ML-r2SCAN meta-GGA gives Cu3PSe3S (space group Pmn21) an electronic contribution to the dielectric constant from r2SCAN of 11.3.
ML-r2SCAN meta-GGA predicts that a single indium impurity atom in Fe (space group P4132, cubic) has a ΔH_sol (elemental solute reference) of 0.88 eV.
ML-r2SCAN+rVV10 gives LaAg2Sb2 (space group Cmcm, orthorhombic) a bulk modulus B_0 of 72 GPa.
ML-r2SCAN meta-GGA gives a (110)-oriented surface of Ge2TiO6 (space group Pca21, orthorhombic) (from the bulk band edges) an ionization potential of 8.35 eV.